# ML estimates (not calculations)

Zn₄CaLi₈ (space group I4/mmm)
functional: ML-r²SCAN
Drude plasma energy ħΩ_p: 5.7 eV

SrY3GaS3 (space group Pm-3m)
functional: ML-r²SCAN
Drude plasma energy ħΩ_p: 2.1 eV

Pd₃Sn₃La₃Ca₂Ba (space group P3)
functional: ML-r²SCAN+rVV10
Drude plasma energy ħΩ_p: 1.4 eV

Pt₂PdZr (space group P4/mmm)
functional: ML-r²SCAN
Drude plasma energy ħΩ_p: 2.5 eV

Ni2BiTe (space group P-6m2)
functional: ML-r²SCAN
Drude plasma energy ħΩ_p: 5.3 eV

Au₂In₃Ta₂ (space group R-3m)
functional: ML-r²SCAN, from the Fermi surface
mean plasma frequency: 3.8 eV

WPt6Ag (space group P4/mmm)
functional: ML-r²SCAN
Drude plasma energy ħΩ_p: 3.7 eV

IrRu₂V (space group Imm2)
functional: ML-r²SCAN
Drude plasma energy ħΩ_p: 5.5 eV

IrMoTaZr (space group F-43m)
functional: ML-r²SCAN
Drude plasma energy ħΩ_p: 3.3 eV

Pd₂Y₃Li (space group Fd-3m)
functional: ML-r²SCAN
Drude plasma energy ħΩ_p: 2.1 eV

PbPdAg₄ (space group Imma)
functional: ML-r²SCAN
Drude plasma energy ħΩ_p: 5.6 eV

LaPdBi (space group P63mc)
functional: ML-r²SCAN+rVV10, from the Fermi surface
mean plasma frequency: 0.7 eV

Tb₅TeO₄ (space group Immm)
functional: ML-r²SCAN
Drude plasma energy ħΩ_p: 3.8 eV

SrAgAsAl2 (space group Imm2)
functional: ML-r²SCAN
Drude plasma energy ħΩ_p: 3.6 eV

Pt₂CdSe₃ (space group P-3m1)
functional: ML-r²SCAN
Drude plasma energy ħΩ_p: 1.3 eV

Hg₂Ni₂ZnSc (space group P4mm)
functional: ML-r²SCAN
Drude plasma energy ħΩ_p: 4.6 eV

Sc5Rh4Al (space group P4/mmm)
functional: ML-r²SCAN
Drude plasma energy ħΩ_p: 3.6 eV

IrNb₄Ti₄ (space group I4/mmm)
functional: ML-r²SCAN
Drude plasma energy ħΩ_p: 3.9 eV

Ga₃Au₂PdMg₃ (space group P-62m)
functional: ML-r²SCAN
Drude plasma energy ħΩ_p: 5.7 eV

AlCoSr (space group P2₁/c)
functional: ML-r²SCAN
Drude plasma energy ħΩ_p: 1.8 eV

Al₁₃Au₉Ba₄ (space group Fm-3m)
functional: ML-r²SCAN
Drude plasma energy ħΩ_p: 3.0 eV

Hf6Ta2Fe (space group P-3)
functional: ML-r²SCAN
Drude plasma energy ħΩ_p: 2.5 eV

Ag₆Ni₃Ho₂ (space group Cmmm)
functional: ML-r²SCAN
Drude plasma energy ħΩ_p: 3.8 eV

Pt₄Co₅Mn (space group P2₁/m)
functional: ML-r²SCAN
Drude plasma energy ħΩ_p: 4.9 eV

In6CO5 (space group C2/m)
functional: ML-r²SCAN
Drude plasma energy ħΩ_p: 3.3 eV

Ga₂PdRhSr (space group P4/nmm)
functional: ML-r²SCAN
Drude plasma energy ħΩ_p: 4.3 eV

NiCoCaP₂ (space group I-4m2)
functional: ML-r²SCAN
Drude plasma energy ħΩ_p: 4.0 eV

Zn₃Zr₄Ge (space group R-3m)
functional: ML-r²SCAN
Drude plasma energy ħΩ_p: 2.7 eV

InVTiC (space group P6₃mc)
functional: ML-r²SCAN
Drude plasma energy ħΩ_p: 2.7 eV

Au₈Rh₆Ga₁₆Cr₃ (space group C2/m)
functional: ML-r²SCAN
Drude plasma energy ħΩ_p: 3.2 eV

CrRhPd2 (space group P4/mmm)
functional: ML-r²SCAN
Drude plasma energy ħΩ_p: 5.5 eV

Sn₆Ti₄Zn (space group C2/m)
functional: ML-r²SCAN
Drude plasma energy ħΩ_p: 2.3 eV